ordered Sn0.1Ge0.4Si0.5 (I-4, #82); ML-hybrid DFT (HSE06); estimated band gap: 1.07 eV
ordered NbS0.75Se0.25 (P-6m2, #187); ML-DFT (r2SCAN); shear modulus: 96 GPa
InSe(0001) (R3m)/Si(100) (Fd-3m) interface; ML-r2SCAN+rVV10 with HSE06 band edges; valence offset (film less substrate): 0.04 eV
amorphous Sr84Co16 oxide; ML-r2SCAN+rVV10 (remark: a learned potential made the glass); formation energy: -2.72 eV/atom
La2TiSrO6 (R-3, #148); ML-r2SCAN+U; mean electron mass: 3.7 m_e
a-YMgOxNy (Y:Mg = 61:39, O:N = 73:27); an ML model of a learned potential; density: 4.36 g/cm³
PtRe on amorphous SiO2; ML-DFT (r2SCAN) (remark: a learned potential made the glass); unrelaxed work of separation: 0.54 J/m²
LiSbS3 (R-3, #148), antimony on the sulfur site, in the growth limit that most favours this defect; ML-r2SCAN+rVV10 with HSE06 band edges (remark: further charges may be stable); formation energy with Fermi level in mid gap: 1.94 eV
Mg10SiMo3N14(2 0 -1) slab (C2/m, #12); ML-DFT-PBEsol; ionization energy: 4.48 eV
Ca2Ru3O8(1 1 1) slab (C2/m, #12); an ML model of the study of adsorption in HSE06+D4 (starting from r2SCAN's structures); adsorption energy of NH3 by HSE06+D4: -1.49 eV
a-Se0.79S0.21; ML-hybrid DFT (HSE06) (remark: a learned potential made the glass); estimated gap without tail states: 2.39 eV
CuAu(101) on top of TiC(110) (rock salt type); ML-r2SCAN+rVV10 (remark: this method failed a lab check); work of separation: 3.09 J/m²
In0.5Si0.5O0.7N0.7 on top of ML WSe2; ML-r2SCAN with hybrid band edges (remark: a learned potential made the glass; this method failed a lab check); electron barrier: -0.44 eV
Co0.6Ti0.24Mo0.16 metallic glass; ML-DFT (r2SCAN) (remark: a learned potential made the glass; the modulus is about 15% above a fully relaxed glass's); Young's modulus: 147 GPa
In(N3)2(2 0 -1) slab (C2, #5), from the bulk band edges; ML-DFT (r2SCAN); ionization energy: 6.61 eV
NSOF7 (P1); ML-hybrid DFT (HSE06); estimated band gap: 5.22 eV